Estimates, from a fitted model

# ML-estimated band-gap energy [eV]
CsMnP0.1As0.9 = 1.0
Ca0.9988Sr0.0012TiO3 = 3.4
Ce2S0.7Se0.3O2 = 2.4
GaGe2BiTe5 = 0.54
Sr2CdTeS6 = 2.2
Cs4Si(SbS3)4 = 2.2
Bi6.3Ho2.7S6O7.5 = 1.4
iron lanthanum zinc oxide FeLaZnO4 = 2.3
barium aluminum selenide BaAl2Se4 = 4.2
Cs2AgBiBr3.2I2.8 = 2.1
MgCuP2O7 = 3.4
MnTe0.4S0.6 = 2.1
Ba5(RhO3)3F = 1.3
Ba3Er2(AsS4)4 = 2.5
sodium silver gallium sulfide Na0.9Ag0.1GaS2 = 3.1
BiOI0.1Br0.9 = 2.3